# Surrogate-model predictions for known or invented materials

ML-r2SCAN+rVV10 run on TlInSe2(110) covered by LaAsTe(001) finished: interfacial dipole shift = 0.23 eV
ML-r2SCAN+rVV10 run on Bi2Te2Se(0001) covered by rhombohedral Ga2O3(01-12) finished: interfacial dipole shift = 0.54 eV
ML-r2SCAN+rVV10 run on MgWO4(010) covered by Xe(111) finished: interfacial dipole shift = -0.18 eV
ML-r2SCAN+rVV10 run on trigonal La2O3(0001) covered by MgGeAs2(110) finished: interfacial dipole shift = 1.37 eV
ML-r2SCAN+rVV10 run on Fddd Sc2Se3(001) on Pmn21 AgCd2GaS4(100) finished: interfacial dipole shift = -0.46 eV
ML-r2SCAN+rVV10 run on BaMgF4(010) covered by cubic C(110) finished: interfacial dipole shift = 0.21 eV
ML-r2SCAN+rVV10 run on SrHfO3(001) covered by SrRuO3(100) finished: interfacial dipole shift = 0.49 eV
ML-r2SCAN+rVV10 run on I41md TaAs(103) on Cmc21 Bi2SiO5(110), fit 2 finished: interfacial dipole shift = 1.62 eV
ML-r2SCAN+rVV10 run on trigonal GeO2(10-10) covered by ScPO4(110) finished: interfacial dipole shift = -0.70 eV
ML-r2SCAN+rVV10 run on t-ZrO2(100) covered by GeSe(001) finished: interfacial dipole shift = 1.09 eV
ML-r2SCAN+rVV10 run on CaIn2P2(0001) covered by Co2FeAl(111) finished: interfacial dipole shift = -0.42 eV
ML-r2SCAN+rVV10 run on hexagonal Si3N4(10-10) covered by Bi2In4S9(100) finished: interfacial dipole shift = -0.70 eV